Compound & Space group & Theory & Shear modulus of elasticity [GPa] \\
\hline
Sr3BiAs3 & No. 198 & ML-r2SCAN+rVV10 & 24.2 \\
CdNi2BAs4 & I-42m & ML-r2SCAN+rVV10 & 36.0 \\
MnZn2Fe3Se6O25 & P-1 & ML-r2SCAN+U & 30.5 \\
SrPdMgSm2 & No. 119 & ML-r2SCAN meta-GGA & 15.0 \\
Na2Y6Er4Zn3Ga12 & Immm & ML-r2SCAN meta-GGA & 43.2 \\
KTi3Bi5 & P6/mmm & ML-r2SCAN+rVV10 & 14.7 \\
Sc2Pt2SnTe & No. 115 & ML-r2SCAN+rVV10 & 56 \\
Lu2PtSi6 & No. 65 & ML-r2SCAN meta-GGA & 70 \\
Na2SnSi3O9 & No. 146 & ML-r2SCAN meta-GGA & 48.4 \\
CeAs4O12 & No. 125 & ML-r2SCAN meta-GGA & 42.4 \\
ZnGa2WO4Se2 & No. 156 & ML-r2SCAN+rVV10 & 40.3 \\
La5NSe4 & I4/mmm & ML-r2SCAN+rVV10 & 39.3 \\
ScCuO3 & Pnma & ML-r2SCAN+U & 76 \\
C7H14O2Br2 & P1 & ML-r2SCAN+rVV10 & 5.0 \\
ZrRu3C & No. 221 & ML-r2SCAN meta-GGA & 170 \\
Sc2Pa3Ti3N8 & No. 143 & ML-r2SCAN meta-GGA & 137 \\
AlGe3Sb & No. 9 & ML-r2SCAN+rVV10 & 40.8 \\
Tl3Ga5Se12 & No. 7 & ML-r2SCAN+rVV10 & 13.8 \\
Gd2Pt2O7 & No. 227 & ML-r2SCAN+rVV10 & 98 \\
Hf7ZrTi24Ga2Cu14 & No. 2 & ML-r2SCAN meta-GGA & 57 \\
Pd4Te & Fdd2 & ML-r2SCAN meta-GGA & 24.8 \\
Li2MnCrO4Cl & No. 62 & ML-r2SCAN+U & 52 \\
NaLaAlNiB5 & No. 5 & ML-r2SCAN meta-GGA & 65 \\
ZrCoSi2 & No. 71 & ML-r2SCAN meta-GGA & 108 \\